Learned estimates of DFT results for real and hypothetical materials.

ML-DD-RSH-CAM predicts that O_As in boron subarsenide (R-3m) (remark: further charges may be stable) has an ε(-/0) − Ev of 2.56 eV.

ML-HSE06 hybrid DFT predicts that the CaSO₄·H₂O(0 1 1) surface (C2/c) (from the bulk band edges) has a valence band maximum below the vacuum level of 8.45 eV.

ML-r2SCAN meta-GGA gives the Sc₂TbO(10-11) surface (P6₃/mmc) a specific surface energy of 1.17 J/m2.

ML-r2SCAN+rVV10 with HSE06 band edges gives Sc(0001) on LaGaO3(120) (orthorhombic perovskite structure) a ΦBn of 1.45 eV.

ML-r2SCAN meta-GGA predicts that amorphous SiO₂/HfO₂ with a mixed-oxide dipole layer (75% Dy, 25% Eu) (remark: a learned potential made the glass; this method failed a lab check; the HfO2 is largely crystalline) has a Vt shift of -0.406 V.

ML-r2SCAN+rVV10 with HSE06 band edges predicts that a MgI₂(0001)/BaMg₂As₂(10-11) junction has a valence band lineup (film measured from the substrate) of -3.15 eV.

ML-r2SCAN with HSE06 band edges predicts that Ga on Hf's site in Hf3TiO8 (I-42m) (remark: further charges may be stable) has an ε(-/0) − Ev of 0.87 eV.

ML-r2SCAN meta-GGA gives CdNb2O6 (Imm2) an effective hole mass of 2.33 m_0.

ML-r2SCAN meta-GGA predicts that the Ti–Ir antisite pair in TiVGeAsIr₂ (C2/c) (charge: 0) has a site-exchange energy for two neighboring atoms of 1.48 eV.

ML-r2SCAN meta-GGA gives RbCd₄P₃ (R-3m) a static relative permittivity of 26.4.

ML-HSE06 + spin-orbit coupling gives an AlP₀.₅₆₂₅Sb₀.₄₃₇₅/AlAs₀.₈₇₅P₀.₁₂₅ heterostructure, pseudomorphic on InP(001) (remark: this method failed a lab check) a valence band lineup (first layer measured from the second layer) of 0.32 eV.

ML-r2SCAN with HSE06 band edges predicts that the HfOs/O-terminated diamond(111) interface (remark: this method failed a lab check) has a ΦBn of 3.84 eV.

ML-HSE06 hybrid DFT gives the aluminum titanate(1 0 0) surface (Pnma) (from the bulk band edges) a valence band maximum below the vacuum level of 9.05 eV.

ML-r2SCAN meta-GGA gives NiRhSeO6 (P42nm) a ΔEf of -0.93 eV atom⁻¹.

ML-r2SCAN meta-GGA predicts that Fe in dilute solid solution in antimony (Fm-3m) has a solution energy relative to the elemental solute of 1.15 eV.

ML-r2SCAN+rVV10 predicts that VZn₃SeO₉ (F222) has an elastic shear modulus of 39.9 GPa.

ML-r2SCAN+rVV10 with HSE06 band edges gives monolayer GaS contacted by Pb(100) (remark: this method failed a lab check) a ΦBn of 0.48 eV.

ML-r2SCAN+rVV10 gives amorphous Fe88Si12 oxide (remark: a learned potential made the glass) an energy of formation of -2.18 eV atom⁻¹.

ML-r2SCAN+rVV10 with HSE06 band edges gives Os(0001) on Zr-ended SrZrO3(101) (orthorhombic perovskite structure) a ΦBn of 2.34 eV.

ML-r2SCAN meta-GGA gives Fe in dilute solid solution in tin (I4₁/amd) a solution energy relative to the elemental solute of 1.41 eV.

ML-r2SCAN with HSE06's shift predicts that Al₃₅S₂₆Se₂₁Te₁₈ glass (remark: a learned potential made the glass; this method failed a lab check) has an estimated optical band gap (Tauc) of 1.78 eV.

ML-r2SCAN meta-GGA gives Mg₄Tl₆In₂Cu₃Ag (P4mm) a Drude plasma frequency of 6.38 eV.

ML-r2SCAN+U predicts that Cr₅O₁₂ (Cmcm) has an effective hole mass of 17.1 m_0.

ML-r2SCAN meta-GGA predicts that Sc₂NiCo₂ (C2/m) has a Drude plasma frequency of 2.43 eV.

ML-HSE06 hybrid DFT gives EuSiO₃Cl (C2/m) an ε_inf of 3.19.

ML-r2SCAN meta-GGA predicts that MgCrTiSn₄ (Imma) has an elastic shear modulus of 28.8 GPa.

an ML model of a dielectric-dependent hybrid + spin-orbit coupling gives a β-Al₀.₅In₀.₂₅Ga₁.₂₅O₃/β-AlIn₀.₅Ga₀.₅O₃ heterostructure, pseudomorphic on β-Al₀.₇₅In₀.₅Ga₀.₇₅O₃(−201) (remark: this method failed a lab check) a conduction band lineup (second layer measured from the first layer) of 0.12 eV.

ML-r2SCAN meta-GGA predicts that RbLiCdS₂ (Immm) has an effective hole mass of 1.39 m_0.

ML-r2SCAN meta-GGA predicts that crystalline HfTaC2 on amorphous HfO2 (remark: a learned potential made the glass) has an unrelaxed Wad of 2.04 J/m2.

ML-r2SCAN meta-GGA gives the RhO₂/Si(111) interface a γ_int of -6.57 J/m2.

ML-r2SCAN meta-GGA predicts that the (111) surface of NiC2Zn (P4/mmm) has an electron work function of 4.62 eV.

ML-r2SCAN+rVV10 gives Er4Sb3 (I-43d) a Drude plasma frequency of 2.39 eV.